{"compound": "amorphous Si68Y32 oxide", "method": "ML-DFT-r2SCAN", "remark": "a learned potential made the glass", "formation energy per atom (ΔEf) [eV atom⁻¹]": -3.19}
{"compound": "amorphous Si54Al46 oxynitride with 33% N", "method": "ML-DFT-r2SCAN", "remark": "a learned potential made the glass", "formation energy per atom (ΔEf) [eV atom⁻¹]": -2.31}
{"compound": "87.6SiO2-12.4La2O3 glass (mol%)", "method": "ML-DFT-r2SCAN", "remark": "a learned potential made the glass", "formation energy per atom (ΔEf) [eV atom⁻¹]": -3.09}
{"compound": "59.2SiO2-22.5Al2O3-18.3Y2O3 glass (mol%)", "method": "ML-DFT-r2SCAN", "remark": "a learned potential made the glass", "formation energy per atom (ΔEf) [eV atom⁻¹]": -3.22}
{"compound": "Ge27S50Si23 glass", "method": "ML-r2SCAN+D3", "remark": "a learned potential made the glass", "formation energy per atom (ΔEf) [eV atom⁻¹]": -0.35}
{"compound": "Ge15Si9Se76 glass", "method": "ML-r2SCAN+D3", "remark": "a learned potential made the glass", "formation energy per atom (ΔEf) [eV atom⁻¹]": -0.18}
{"compound": "As71Se29 glass", "method": "ML-r2SCAN+D3", "remark": "a learned potential made the glass", "formation energy per atom (ΔEf) [eV atom⁻¹]": 0.06}
{"compound": "50.5Ta2O5-27.2Al2O3-16.5La2O3-5.8SiO2 glass (mol%)", "method": "ML-DFT-r2SCAN", "remark": "a learned potential made the glass", "formation energy per atom (ΔEf) [eV atom⁻¹]": -3.15}
{"compound": "amorphous Ge32Te10Se58", "method": "ML-r2SCAN+D3", "remark": "a learned potential made the glass", "formation energy per atom (ΔEf) [eV atom⁻¹]": -0.14}
{"compound": "amorphous Si13Sb7S80", "method": "ML-r2SCAN+D3", "remark": "a learned potential made the glass", "formation energy per atom (ΔEf) [eV atom⁻¹]": -0.22}
{"compound": "amorphous Y52Si24Al24 oxide", "method": "ML-DFT-r2SCAN", "remark": "a learned potential made the glass", "formation energy per atom (ΔEf) [eV atom⁻¹]": -3.44}
{"compound": "Sr0.37Ge0.34La0.29O1.117N0.245 glass", "method": "ML-DFT-r2SCAN", "remark": "a learned potential made the glass", "formation energy per atom (ΔEf) [eV atom⁻¹]": -2.59}
{"compound": "Te12Si8Ga9Se71 glass", "method": "ML-r2SCAN+D3", "remark": "a learned potential made the glass", "formation energy per atom (ΔEf) [eV atom⁻¹]": -0.18}
{"compound": "Si5As2Se93 glass", "method": "ML-r2SCAN+D3", "remark": "a learned potential made the glass", "formation energy per atom (ΔEf) [eV atom⁻¹]": 0.01}
{"compound": "amorphous Sr56Sc31Si13 oxide", "method": "ML-DFT-r2SCAN", "remark": "a learned potential made the glass", "formation energy per atom (ΔEf) [eV atom⁻¹]": -3.24}
{"compound": "La0.44Si0.33Sr0.23O0.979N0.381 glass", "method": "ML-DFT-r2SCAN", "remark": "a learned potential made the glass", "formation energy per atom (ΔEf) [eV atom⁻¹]": -2.75}